Rough figures, taken from calculations and perturbed at random.

For the purple plague/germanium (111) metal-semiconductor junction (remark: this method failed its lab check), the approximate r2SCAN with HSE06 band edges barrier height Φ$_{Bp}$ is 0.17 eV.
Estimated barrier height Φ$_{Bp}$ for the rhombohedral HgIn (11$\bar{2}$0)/high-temperature hexagonal barium aluminate (0001) contact (remark: this method failed a lab check: a barrier's change between two metals on one substrate) (approximate r2SCAN+rVV10 with HSE06 band edges): 3.92 eV.
The predicted barrier height Φ$_{Bp}$ for the bct indium (101)/cuprite cuprous oxide (111) contact (remark: this method failed a lab check: a barrier's change between two metals on one substrate), using approximate r2SCAN+rVV10 with HSE06 band edges, is about 1.7 eV.
Going by approximate r2SCAN with HSE06 band edges, the barrier height Φ$_{Bp}$ for the lutetium/cadmium selenide (0001) metal-semiconductor junction (remark: this method failed a lab check: a barrier's change between two contacts on one III–V crystal; this method failed a lab check: a barrier's change between two nitrides or other such compounds on Si or Ge) should be about 1.4 eV.
Method: approximate r2SCAN+rVV10 with HSE06 band edges; property: barrier height Φ$_{Bp}$; structure: Fm-3m YP(100) on I23 Bi12GeO20(110) (remark: this method failed a lab check: a barrier's change between two metals on one substrate); value: 2.8 eV.
